Predictions of a model fitted to DFT for known or invented materials:

- a-Si0.7Sr0.3O1.24N0.31/GaN gate stack: ML-r²SCAN with hybrid band edges (remark: a learned potential made the glass; this method failed a lab check) electron tunneling barrier 2.8 eV
- Pt3Ca–a-Al2O3 interface, interfacial oxygen 7 nm⁻²: ML-r2SCAN (remark: a learned potential made the glass) ideal work of separation with unrelaxed surfaces 2.4 J/m2
- monoclinic CrFe4Ni4Cl18 (space group #6): ML-r²SCAN+rVV10 mh* 17 m0
- tetragonal Al2GeSe (space group #122), (1 0 2) facet: ML-r2SCAN surface energy per unit area 0.8 J/m2
- orthorhombic Li2NiSiO4 (lithium nickel silicate) (space group #31): ML-r2SCAN (remark: without LO-TO splitting) highest Γ-point phonon frequency 936 cm-1
- triclinic Na2Mn(SO4)F3 (space group #2): ML-r²SCAN+U and HSE06 high-frequency dielectric constant ε∞ 2.3
- LiTmO2 (space group I41/amd), (100) surface, from the bulk band edges: ML-r2SCAN (remark: 4f levels left out) ionisation energy 5.0 eV
- tetragonal Mg4Ag5Bi (space group #123): ML-r2SCAN estimated energy band gap 0.0 eV
- Cu(001) deposited on MgO(001) (rock salt structure): ML-r²SCAN+rVV10 with HSE06 band edges ΦBn 3.5 eV
- YSb/Si(100) stack, with interfacial As: ML-r2SCAN γ_int 0.9 J/m2
- Sc3CoC4 on InGaP2(110): ML-r²SCAN with HSE06 band edges (remark: this method failed a lab check) ΦBn 0.7 eV
- hexagonal Ca5(PO4)3Cl (space group #176): ML-r2SCAN static εr 11
- hexagonal Y2AgSe (space group #194), (10-12) facet: ML-r2SCAN surface energy per unit area 0.9 J/m2
- spinel Dy2MgS4, S self-interstitial, in the growth environment that most promotes this defect: ML-r²SCAN with HSE06 band edges (remark: further charges may be stable) formation energy for EF in the middle of the band gap 1.2 eV
- NaNi18CoIn41 (space group P1), (010) surface: ML-RPBE H adsorption energy (RPBE) -0.2 eV
- I41md NbP(103) on I-42m NiSi3P4(100): ML-r²SCAN+rVV10 with HSE06 band edges (remark: this method failed a lab check) ΦBn 0.6 eV
- amorphous Hf0.52Si0.31B0.1Al0.07O1.92: ML-r2SCAN (remark: a learned potential made the glass) static dielectric constant 11
- amorphous SiO2/HfO2 with an oxide layer of 50% Eu and 50% V: ML-r2SCAN (remark: a learned potential made the glass; this method failed a lab check; the HfO2 is largely crystalline) threshold voltage shift -0.27 V
- orthorhombic Ba4BiFeO8 (space group #65), (1 0 0) facet: ML-r2SCAN surface energy per unit area 0.7 J/m2
- trigonal Mg3Co8In (space group #156): ML-r2SCAN estimated energy band gap 0.0 eV
- BaHf0.75Ti0.25O3/KTa0.25Nb0.75O3 heterostructure, coherently strained to (001)-oriented NaNbO3: an ML model of a dielectric-dependent hybrid + SOC (remark: this method failed a lab check) valence band lineup (BaHf0.75Ti0.25O3 measured from KTa0.25Nb0.75O3) 0.0 eV
- InGaAs (In fraction 0.9375)/AlAsSb (Sb fraction 0.375) heterostructure, coherently strained to (001)-oriented In0.125Al0.875Sb: ML-HSE06 + SOC (remark: this method failed a lab check) valence band lineup (In0.9375Ga0.0625As measured from AlAs0.625Sb0.375) 0.0 eV
- tetragonal AlN (aluminum nitride) (space group #136), interstitial Li atom, in the growth environment that most promotes this defect: ML-r²SCAN with HSE06 band edges (remark: further charges may be stable) formation energy for EF in the middle of the band gap 0.2 eV
- amorphous Pb0.41Si0.37Al0.22O1.48: ML-r²SCAN with HSE06's shift (remark: a learned potential made the glass; this method failed a lab check) estimated Eg (Tauc) 4.0 eV